# Values estimated by a neural network for possibly hypothetical materials

Within ML-HSE06+SOC, the GaAs1−xSbx (x = 0.6875)/In0.9375Al0.0625As0.75P0.25 heterojunction on AlP0.375Sb0.625(001) is found to have an estimated energy gap of the first layer of 0.63 eV.
VHf15O32 in P1 was studied in ML-r2SCAN+U and HSE06, where its largest ωLO among the polar modes equals 817 cm⁻¹.